# Values estimated by a neural network for real and hypothetical materials

Within ML-r²SCAN with HSE06 band edges, zinc on the magnesium site in Br4MgNa2 in Cmmm (growth conditions giving the lowest defect formation energy) (remark: further charges may be stable) is found to have a formation energy with Fermi level in mid gap of 0.50 eV.
YVF5 in Immm was studied in ML-r²SCAN+U and HSE06, where its static dielectric constant equals 5.45.
Within ML-HSE06, Fe2GeMg2S8Si in P4122 is found to have an electronic permittivity of 7.03.
a CuPr2Zn2(1 1 2) slab in Cmce was studied in ML-PBEsol, where its work function equals 3.30 eV.
YAlO3(010) covered by RuAl(110) was studied in ML-r²SCAN+rVV10 with HSE06 band edges, where its electron barrier equals 3.89 eV.
Within ML-r2SCAN, TaGe2 on GaN(10-10) is found to have an interface energy of 1.70 J/m².
The aluminum interstitial in HgSe in P3221 was studied in an ML model of the study of a defect (r²SCAN, against HSE06's band edges) (remark: further charges may be stable), where its defect's formation energy in mid-gap, under the growth that favours it equals 1.40 eV.
ZrS3 monolayer on a Sn(100) electrode was studied in ML-r²SCAN+rVV10, where its unrelaxed work of separation equals 0.36 J/m².
Within ML-r²SCAN+D4, SbSe3Sn2 in Immm is found to have a bulk modulus of 51.7 GPa.
Within ML-r2SCAN, an amorphous SiO2–HfO2 dielectric stack incorporating a layer of Sr–Dy–O with cation fractions of 75% Sr and 25% Dy (remark: a learned potential made the glass; this method failed a lab check; the HfO2 is largely crystalline) is found to have a threshold shift of -1.004 V.
an O2Rb2Te(1 1 1) slab in Cmc21 was studied in ML-r²SCAN+rVV10, where its surface energy equals 0.32 J/m².
A vacancy on the molybdenum sublattice in MoSe4W in Cmm2 was studied in ML-r²SCAN+rVV10 with HSE06 band edges (remark: further charges may be stable), where its transition level above valence band (0/-1) equals 0.45 eV.
Within ML-r2SCAN, the (F_Se + Se_F) defect complex in FSeY in P4/nmm (charge: 0) is found to have an energy to exchange two nearby atoms of 2.68 eV.
CScSnV in P-3m1 was studied in ML-r2SCAN, where its formation energy equals -0.61 eV per atom.
a film of cubic LaH2(110) on cubic SrTiO3(100) was studied in ML-r²SCAN+rVV10 (remark: this method failed a lab check), where its work of separation equals 2.01 J/m².
NaCl-type BaPo was studied in ML-r²SCAN+rVV10, where its predicted band gap equals 1.84 eV.
a Sr3Pt gate on HfSiO4, with 7 interfacial O atoms per nm² was studied in ML-r2SCAN (remark: a learned potential made the glass), where its unrelaxed work of separation equals 2.25 J/m².
Within ML-r2SCAN, MgZn3S4 in I-42m is found to have an electronic permittivity by r2SCAN of 4.96.
2L-TaMoS4 was studied in ML-r²SCAN+rVV10 (remark: this method failed a lab check), where its work of separation equals 0.376 J/m².
Within ML-HSE06, GeNaO5Ta in C2/c is found to have an electronic permittivity of 3.45.
Within ML-r2SCAN, a neutral vacancy on the oxygen sublattice in O12S3Y2 in R-3c (O-rich conditions) is found to have a formation energy of 3.36 eV.
Within ML-r2SCAN, F21Ga3La4 in P21 is found to have a bulk modulus of 61 GPa.
silicon yttrium aluminum lanthanum oxide glass (Y/(Si+Y+Al+La) = 0.16, Al/(Si+Y+Al+La) = 0.04, La/(Si+Y+Al+La) = 0.03) was studied in ML-r²SCAN+rVV10 (remark: a learned potential made the glass), where its Young's modulus equals 71 GPa.
the Ag host with Sn solute at T = 750 K was studied in ML-r2SCAN, where its free energy of segregation to grain boundaries equals -0.13 eV.
Within ML-r2SCAN, Si-Al-Sr-O-N glass (cation ratio Si:Al:Sr = 48:43:9, N/(N+O) = 0.12) (remark: a learned potential made the glass) is found to have a formation energy of -2.80 eV/atom.
Within ML-r2SCAN, AsF3Nb2O3Se3 in P21 is found to have a formation energy of -2.07 eV per atom.
an AlO6ReTa(3 3 1) slab in Cmmm was studied in ML-r2SCAN, where its ionization potential equals 5.54 eV.
The (010) surface of TiAsTe4 in Cm was studied in ML-r2SCAN, where its work function equals 5.00 eV.
Rh2Sb on GaN(10-10) was studied in ML-r²SCAN with HSE06 band edges (remark: this method failed a lab check), where its electron barrier equals 1.46 eV.
N2S2Y6Zn in C2/m was studied in ML-r2SCAN, where its plasma frequency equals 2.38 eV.
Within an ML model of the study of a defect (r²SCAN, against HSE06's band edges), iron on the tin site in Cd2P4SiSn in I-4 (remark: further charges may be stable) is found to have a defect's formation energy in mid-gap, under the growth that favours it of 1.66 eV.
The (30-31) surface of Ti10In3Sb3 in P-62m was studied in ML-r2SCAN, where its surface energy equals 1.48 J/m².